Surrogate-model predictions

[estimated HSE06] beta-Ga2O3 in C2/m, Y on Ga's site next to interstitial vanadium (V, which isn't a vacancy): complex binding energy (Y_{Ga}^{0} + vanadium_{i}^{3+} → (Y_{Ga}–vanadium_{i})^{3+}, positive = bound) = 0.03 eV
[surrogate HSE06] zinc-blende SiC, S_Si substitution paired with substitutional Ti on the C sublattice: binding energy of the complex formed via S_Si(0) + Ti_C(0) → S_Si–Ti_C(0) = 1.5 eV
[ML-predicted HSE06] alpha-Al2O3, interstitial Be next to interstitial H (remark: shallow levels aren't counted): ε(+1/-1) referenced to the valence band edge = 6.99 eV
[estimated HSE06] HfZrO4 in Pc, vacant Hf site directly beside Y on the Zr sublattice, an ordered alloy (remark: shallow levels aren't counted): thermodynamic -1/-2 level above the valence band = 1.87 eV
[ML-estimated HSE06] monoclinic HfO2, interstitial Na next to interstitial O (remark: shallow levels aren't counted): energy of the +2/+1 transition above the valence band top = 0.6 eV
[ML-estimated HSE06] monoclinic ZrO2 in P21/c, gallium on the zirconium site paired with a zirconium vacancy: binding energy evaluated at the conduction band's bottom = -0.16 eV
[ML-predicted HSE06] β-Si3N4, Sb replacing a Si atom next to a N vacancy: binding energy (positive if they attract) (between neutral defects) = 4.6 eV
[estimated HSE06] alpha-quartz SiO2 in P3221, interstitial Li immediately neighbouring Na at an interstitial site: stabilization energy of the pair in Li_i(-1) + Na_i(+1) → Li_i–Na_i(0) = 2.18 eV
[surrogate HSE06] diamond cubic Si in Fd-3m, F_i defect in the first coordination shell of a single Cu interstitial: defect-pair binding energy for Cu_i(+1) + F_i(+1) → Cu_i–F_i(+2) = -0.2 eV
[ML-HSE06] bixbyite In2O3 in Ia-3, Ca atom occupying an In site paired with a Hf_In substitution: binding energy of the +1 complex = 0.25 eV
[surrogate HSE06] wurtzite GaN in P63mc, vacant N site beside W on the Ga site: binding energy (attraction positive) for W_Ga(+3) + v_N(+1) → W_Ga–v_N(+4) = -1.18 eV
[ML-HSE06] SiGe, ordered as zinc blende (the real alloy is random), Ga on Si's site next to Mn on Si's site: E_B (neutral) = 0.44 eV
[ML-predicted HSE06] zinc-blende GaAs, nearest-neighbour pair of P occupying one As site and a single As atom replacing Ga: binding energy (positive if they attract) (As_Ga(0) + P_As(0) → As_Ga–P_As(0)) = 0.44 eV